Rough figures, taken from calculations and perturbed at random

Calculations on migration of interstitial In in MoS2 (space group P63/mmc) (bulk 2H, charge +1) with approximate r2SCAN (remark: r2SCAN's barrier changed by -0.25 eV from the smaller supercell to the larger, so it may not be converged in the cell's size) yield a migration enthalpy (within the (0 0 1) plane) of 1.38 eV.